Estimated by a model fitted to DFT

Pnnm CuSe2(010) on I4/mmm WSi2(101) / ML-r2SCAN+rVV10 / work of separation per unit area: 1.53 J/m2
Ni2In3(10-10) (P-3m1) deposited on ThIr5(11-21) (P6/mmm) / ML-r2SCAN+rVV10 / work of separation per unit area: 3.67 J/m2
NiB(010) (Cmcm) deposited on K2O(111) (Fm-3m) / ML-r2SCAN+rVV10 (remark: this method failed a lab check: work of separation) / work of separation per unit area: 0.57 J/m2
PtSi(011) (Pnma) deposited on Fe(110) (Im-3m) / ML-r2SCAN+rVV10 / work of separation per unit area: 3.36 J/m2
Ni(110) (Fm-3m) deposited on RuIn3(101) (P42/mnm) / ML-r2SCAN+rVV10 (remark: this method failed a lab check: work of separation) / work of separation per unit area: 3.1 J/m2
Nb3Se4(10-10) (P63/m) deposited on BaZrO3(110) (Pm-3m) / ML-r2SCAN+rVV10 (remark: this method failed a lab check: work of separation) / work of separation per unit area: 1.22 J/m2
LaNi2(100) (Fd-3m) deposited on CaCN2(01-12) (R-3m) / ML-r2SCAN+rVV10 (remark: this method failed a lab check: work of separation) / work of separation per unit area: 0.89 J/m2
PdCoO2(01-12) (R-3m) deposited on PdAs2(110) (Pa-3) / ML-r2SCAN+rVV10 / work of separation per unit area: 1.5 J/m2